# Surrogate-model predictions for known or invented materials

CrNiAl2 in I4/mmm by ML-r²SCAN → avg. Im ε_inter for λ from 800 to 2500 nm 27
SnTlF3 in R-3, No. 148 by ML-vdW-DF-cx → atomic volume 21 Å³/atom